Machine-learning estimates, not calculations

| compound | method | remark | result |
|---|---|---|---|
| YGa2(0001) (P6/mmm)/V6Si5(011) (Ibam) | estimated r2SCAN+rVV10 | - | separation work 2.6 J m-2 |
| V(110) (Im-3m)/GeTe(11-20) (R3m) | estimated r2SCAN+rVV10 | this method failed a lab check: work of separation | separation work 2.9 J m-2 |
| Pd(111)–Si3N4(0001) (β-silicon nitride type) interface | estimated r2SCAN+rVV10 | this method failed its lab check | ideal work of separation (W_sep) 2.3 J m-2 |
| Ba2ZrS4(001) (I4/mmm)/Ca3BiN(100) (Pm-3m) | estimated r2SCAN+rVV10 | - | separation work 1 J m-2 |